Compound & Symmetry & Method & Luminous transmittance of a 10 nm thick film [%] \\
\hline
Mg4FeGa12 & Im-3m & ML-r²SCAN & 12.4 \\
SrHfSc3Ga6 & P-6m2 & ML-r²SCAN & 23.4 \\
La3SiPd8Au9 & Aem2 & ML-r²SCAN & 26.1 \\
Pt2NiGa & Fm-3m & ML-r²SCAN & 22.7 \\
Ba3Ca3Sc2Cu4 & C2/m & ML-r²SCAN & 46.0 \\
Sc2Pd2In & P4/mbm & ML-r²SCAN & 29.7 \\
Ce2Cu5Ni4Sb & I4/mmm & ML-r²SCAN & 23.3 \\
MgIn7 & Fm-3m & ML-r²SCAN & 14.3 \\
SrMg6Zr & P-6m2 & ML-r²SCAN & 25.7 \\
Mg9Cu3Sb5Au2F19 & R3m & ML-r2SCAN+rVV10 & 75.1 \\
LaIrAuSn2 & P4/nmm & ML-r²SCAN & 34.6 \\
Sr2Ta15O32 & Cmmm & ML-r²SCAN & 69.5 \\